LaGaO3/YGaO3 on LaScO3(001)
functional: an ML model of a dielectric-dependent hybrid + SOC
remark: this method failed a lab check
valence band offset E_v(first layer) − E_v(second layer): 0.06 eV

Cs2As2P2H7F7 (space group Cc, monoclinic)
functional: ML-r²SCAN+rVV10
E_f: -1.52 eV/atom

Hg5Se4S(2 1 1) surface (space group I-4m2, tetragonal)
functional: ML-r2SCAN meta-GGA
E_surf: 0.22 J/m^2

Mn2NbIn (space group Fm-3m), (111) surface
functional: ML-r2SCAN meta-GGA
workfunction: 3.97 eV

Bi14MoO24 (space group P1, triclinic)
functional: ML-HSE06 hybrid DFT
E_f: -1.23 eV/atom

Mg2GeSiAs4 (space group I-4, tetragonal), vacancy on the arsenic sublattice, in the growth environment that most promotes this defect
functional: ML-r²SCAN+rVV10 with HSE06 band edges
remark: further charges may be stable
formation energy with the Fermi level at midgap: 2.52 eV

LaRuSn3(2 1 1) surface (space group I4mm, tetragonal)
functional: ML-r2SCAN meta-GGA
workfunction: 3.96 eV

Cr3Ir2PdN18 (space group P-62m)
functional: ML-r2SCAN meta-GGA
E_f: 0.22 eV/atom

VGa2Al(1 0 0) surface (space group I4/mmm, tetragonal)
functional: ML-r2SCAN meta-GGA
workfunction: 4.35 eV

amorphous Si54Al39Nb7 oxide
functional: ML-r²SCAN with HSE06's shift
remark: a learned potential made the glass; this method failed a lab check
predicted Tauc gap energy E_T: 4.81 eV

AuCuO2(1 0 0) surface (space group C2/m, monoclinic)
functional: ML-r²SCAN+U+rVV10
workfunction: 5.90 eV

CuSc2Se4 (space group Pnma, orthorhombic)
functional: ML-r²SCAN+rVV10
bulk modulus K: 68 GPa

Zn7GeF16 (space group C2, monoclinic)
functional: ML-r2SCAN meta-GGA
m_h*: 3.7 m_0

Ba2SiSe4 (space group P2_1/m, monoclinic), nickel substituting for silicon
functional: ML-HSE06 hybrid DFT
remark: further charges may be stable
charge-state transition level (0/+) referenced to the VBM: 0.12 eV

amorphous Al71Sc29 oxynitride with 44% N
functional: ML-r²SCAN with HSE06's shift
remark: a learned potential made the glass; this method failed a lab check
predicted Tauc gap energy E_T: 4.20 eV

cubic RbBr(100)/orthorhombic GeSe(100)
functional: ML-r²SCAN+rVV10
remark: this method failed a lab check
ideal work of separation: 0.25 J/m^2

Nb8Cr(1 0 7) surface (space group I4/mmm, tetragonal)
functional: ML-r2SCAN meta-GGA
E_surf: 2.31 J/m^2

monolayer WSi2N4/Re(10-10)
functional: ML-r²SCAN+rVV10 with HSE06 band edges
remark: this method failed a lab check
n-type Schottky barrier height: 0.76 eV

P63/mcm Sc5Si3(10-10) on I4mm BaSrTi2O6(110) [perovskite (100)]
functional: ML-r²SCAN+rVV10 with HSE06 band edges
remark: this method failed a lab check
n-type Schottky barrier height: 0.09 eV

YbTa3NiGe3As4 (space group Cm, monoclinic)
functional: ML-HSE06 hybrid DFT
predicted band gap E_g: 0.00 eV

Y2GeO5 (space group P212121)
functional: ML-r²SCAN+U
bulk modulus K: 133 GPa

LiV2O2F (space group P-3m1, trigonal)
functional: ML-r²SCAN+U
E_f: -2.40 eV/atom

Pt3Ni8 (space group C2/m, monoclinic)
functional: ML-r2SCAN meta-GGA
bulk modulus K: 224 GPa

PtGe2 deposited on Cd2SeTe(001)
functional: ML-r2SCAN meta-GGA
interface energy: 0.73 J/m^2